Machine-learning estimates, not calculations

| compound | functional | remark | work of separation [J/m²] |
|---|---|---|---|
| TbHg(100) (Pm-3m)/Na3PaF8(110) (I4/mmm) | ML-estimated r2SCAN+rVV10 | this method failed a lab check: work of separation | 1.46 |